{"compound": "NiVIr₂", "space_group": "No. 123", "method": "ML-r²SCAN", "atomization energy per atom with SOC [eV per atom]": 5.91}
{"compound": "P₇O₅F₁₁", "space_group": "No. 5", "method": "ML-r²SCAN", "atomization energy per atom with SOC [eV per atom]": 4.30}
{"compound": "Sn₄TeS₂", "space_group": "No. 63", "method": "ML-r²SCAN", "atomization energy per atom with SOC [eV per atom]": 3.11}
{"compound": "TaMoSn", "space_group": "No. 62", "method": "ML-r²SCAN", "atomization energy per atom with SOC [eV per atom]": 5.36}